Estimated by a model fitted to DFT

surrogate HSE06 gives arsenic in place of one oxygen atom paired with an indium atom occupying a gallium site in β-Ga2O3 (remark: shallow levels aren't counted) a E_C − ε(+5/+3) of 3.21 eV.
ML-predicted HSE06 predicts that Zn substituting for Hf next to the Y_Si substitutional defect in hafnon, HfSiO4 (remark: shallow levels aren't counted) has a E_C − ε(+2/+1) of 7.23 eV.
ML-estimated HSE06 predicts that an extra, interstitial Li atom beside interstitial Cl in diamond cubic Si in Fd-3m (remark: shallow levels aren't counted) has a E_C − ε(+1/0) of 0.32 eV.
surrogate HSE06 gives a Li interstitial paired with an extra, interstitial Si atom in zinc-blende SiGe (an ordered alloy) (remark: shallow levels aren't counted) a depth of the +1/0 level below the CBM of 0.15 eV.
surrogate HSE06 predicts that a complex of substitutional Si on the O site and an interstitial vanadium atom in argutite (germania) (remark: shallow levels aren't counted) has a (+7/+5) CTL below the CBM of 3 eV.
ML-HSE06 gives the Sr_La-Cl_i pair in hexagonal La2O3 in P-3m1 (remark: shallow levels aren't counted) a transition level below conduction band (+1/0) of 4.62 eV.
ML-predicted HSE06 gives the Mo_Si-P_Si pair in ZrSiO4 in I41/amd (remark: shallow levels aren't counted) a ε(-2/-3) measured down from the conduction band edge of 0.1 eV.
estimated HSE06 predicts that substitutional S on the Se sublattice paired with Zr at a W site in 2H-WSe2 in P63/mmc (remark: shallow levels aren't counted) has a transition level below conduction band (0/-1) of 1.25 eV.
ML-HSE06 gives C on S's site next to Sr on Mo's site in 2H-MoS2 in P63/mmc (remark: shallow levels aren't counted) a E_C − ε(-1/-2) of 0.43 eV.
ML-HSE06 gives the 1NN complex of the V_O defect with Ta on the Zr sublattice in HfZrO4 in Pc (an ordered alloy) (remark: shallow levels aren't counted) a charge transition level (0/-1) below the conduction band minimum of 0.77 eV.
ML-HSE06 predicts that Ti on Zr's site next to Ti on Zr's site in monoclinic ZrO2 (remark: shallow levels aren't counted) has a -1/-2 level below the conduction band minimum of 1.25 eV.
ML-predicted HSE06 gives Fe on the Si site paired with Ge on the Si site in alpha-quartz SiO2 in P3221 (remark: shallow levels aren't counted) a 0/-1 transition level relative to the CBM (downward) of 5.51 eV.